Surrogate-model predictions

Calculations on a pair made of Li substituting for Al and Re substituting for Al (LiAl–ReAl) in rhombohedral LaAlO3 (space group R-3c, rhombohedral) with surrogate HSE06 (remark: shallow levels aren't counted) yield a (2-/3-) charge transition level below the CBM of 0.34 eV.
Calculations on a pair made of K substituting for Al and a vanadium interstitial in Al1 N1 with ML-predicted HSE06 (remark: shallow levels aren't counted) yield a (0/-) charge transition level below the CBM of 1.7 eV.